Estimated by a model fitted to DFT

ML-predicted HSE gives P on O's site next to interstitial Li in α-Al2O3 (space group R-3c) a binding energy (positive if they attract) (P_O(+3) + Li_i(+1) → P_O–Li_i(+4)) of -0.63 eV.